Predictions of a model fitted to DFT for known or invented materials (not calculations)

crystal	space group	method	result
Mg<sub>2</sub>AlSbN<sub>4</sub>	Pc	ML-DFT (r2SCAN)	r2SCAN-calculated ε<sub>inf</sub> 4.7
Be<sub>3</sub>B<sub>8</sub>O<sub>6</sub>N<sub>6</sub>	Pmm2	ML-DFT (r2SCAN)	clamped-ion dielectric permittivity ε(∞) 3.2
Mn3Ge2O10	C2/m	ML-DFT (r2SCAN)	clamped-ion dielectric permittivity ε(∞) 6.3
LiTlCd<sub>2</sub>Te<sub>4</sub>	I-42m	ML-DFT (r2SCAN)	r2SCAN-calculated ε<sub>inf</sub> 8
KYHfZrBr<sub>12</sub>	P-1	ML-DFT (r2SCAN)	r2SCAN-calculated ε<sub>inf</sub> 3.5
Y6Zn7CdO17	P-1	ML-r2SCANh	clamped-ion dielectric permittivity ε(∞) 3.8
Sr<sub>4</sub>MgSi<sub>2</sub>N<sub>6</sub>	Fddd	ML-DFT (r2SCAN)	clamped-ion dielectric permittivity ε(∞) 4.7
Ca<sub>4</sub>BiSbTe	I2<sub>1</sub>2<sub>1</sub>2<sub>1</sub>	ML-r2SCAN and r2SCAN+rVV10	clamped-ion dielectric permittivity ε(∞) 9
CaGdTiTaO<sub>7</sub>	Imma	ML-DFT (r2SCAN)	r2SCAN-calculated ε<sub>inf</sub> 5.1
Y<sub>2</sub>FePO<sub>7</sub>	Imma	ML-r2SCAN+U and HSE06	clamped-ion dielectric permittivity ε(∞) 4.0
BiFe(BO<sub>3</sub>)<sub>2</sub>	R-3	ML-hybrid DFT (HSE06)	clamped-ion dielectric permittivity ε(∞) 4.5
K<sub>2</sub>SrThS<sub>4</sub>	P2/m	ML-DFT (r2SCAN)	clamped-ion dielectric permittivity ε(∞) 4.2
Ho<sub>3</sub>Ag<sub>3</sub>Te<sub>2</sub>S<sub>3</sub>O	P2<sub>1</sub>/c	ML-r2SCAN and r2SCAN+rVV10	clamped-ion dielectric permittivity ε(∞) 8
Ge3TeS8	I-4m2	ML-r2SCAN and r2SCAN+rVV10	clamped-ion dielectric permittivity ε(∞) 6.4
AgCuTeO<sub>6</sub>	Cm	ML-hybrid DFT (HSE06)	clamped-ion dielectric permittivity ε(∞) 7.1
Mg<sub>3</sub>Ti<sub>2</sub>O<sub>7</sub>	I4/mmm	ML-DFT (r2SCAN)	r2SCAN-calculated ε<sub>inf</sub> 4.9
CrS2F2	P21/c	ML-r2SCAN and r2SCAN+rVV10	clamped-ion dielectric permittivity ε(∞) 4.5
Tl2MnGeS4	I-42m	ML-hybrid DFT (HSE06)	clamped-ion dielectric permittivity ε(∞) 6.8
La<sub>2</sub>CoFeO<sub>6</sub>	P2<sub>1</sub>/c	ML-HSE06, on the structure from r2SCAN+U	clamped-ion dielectric permittivity ε(∞) 5.7
SrN4O9	P4/n	ML-PBEsol+U	clamped-ion dielectric permittivity ε(∞) 2.6
Sc<sub>2</sub>MgB<sub>4</sub>O<sub>10</sub>	P2<sub>1</sub>/c	ML-hybrid DFT (HSE06)	clamped-ion dielectric permittivity ε(∞) 3.4
NiW<sub>2</sub>O<sub>7</sub>	P2<sub>1</sub>	ML-hybrid DFT (HSE06)	clamped-ion dielectric permittivity ε(∞) 4.7
LiTbSe<sub>2</sub>	R-3m	ML-hybrid DFT (HSE06)	clamped-ion dielectric permittivity ε(∞) 6.0
Cs<sub>5</sub>SnN<sub>3</sub>	C2/m	ML-DFT (r2SCAN)	r2SCAN-calculated ε<sub>inf</sub> 5.3